Machine-learning estimates for known or invented materials (not calculations)

GaIrSe₃ (space group R3m, #160), missing gallium atom | ML-r²SCAN with HSE06 band edges (remark: further charges may be stable) | acceptor ionization energy (0/−1) 0.25 eV
VH₂ (111) [Fm3̄m] on a MgTe (101̄0) [P6₃mc] substrate | ML-r²SCAN+rVV10 (remark: this method failed a lab check) | work of separation 0.56 J m-2
MnIn2Ga2Ag6Au6 (space group P-1) | ML-r²SCAN (remark: without LO-TO splitting) | top zone-centre optical mode 190 cm⁻¹
Cd₃SnTe₄ (space group P4̄3m, #215), tellurium hopping between interstitial positions, path: the easiest | ML-HSE06 on a learned potential's paths | migration energy ΔEm 0.40 eV
monolayer GeSe contacted by ZrC (100) | ML-r²SCAN+rVV10 with HSE06 band edges (remark: this method failed a lab check) | Ec − EF at the interface 1.08 eV
Hf (0001) [P6₃/mmc] on a GeTe (112̄0) [R3m] substrate | ML-r²SCAN+rVV10 (remark: this method failed a lab check) | work of separation 2.66 J m-2
Ba2FeUO6 (space group Fm-3m), (111) surface, from the bulk band edges | ML-r²SCAN+U | ionisation energy 3.82 eV
AlP/Al₀.₁₈₇₅Ga₀.₈₁₂₅N heterojunction on GaN(0001) | ML-HSE06 + spin-orbit coupling (remark: this method failed a lab check) | band offset VBM(first layer) − VBM(second layer) 0.36 eV